Surrogate-model predictions

ML-predicted HSE06 predicts that Sc on Si's site next to interstitial K in 4H-SiC has an energy lowering upon pairing, Sc_Si(0) + K_i(+1) → Sc_Si–K_i(+1) of 0.49 eV.